Estimated by a model fitted to DFT

Compound	Functional	Remark	Work of separation [J/m²]
Aea2 Si2CN4 (100) with a P6_3/mmc cobalt (10-11) overlayer	surrogate r2SCAN+rVV10	this method failed a lab check: work of separation	2.02
Pna2_1 zinc silicon nitride (010) with a R-3c indium borate (10-11) overlayer	surrogate r2SCAN+rVV10	-	1.71
Fm-3m silver (110) with a C2/c Cu6Sn5 (100) overlayer	surrogate r2SCAN+rVV10	-	1.83
Ibam Ba2ZnBi2 (010) with a Pm-3m FeNi3 (100) overlayer	surrogate r2SCAN+rVV10	this method failed a lab check: work of separation	1.69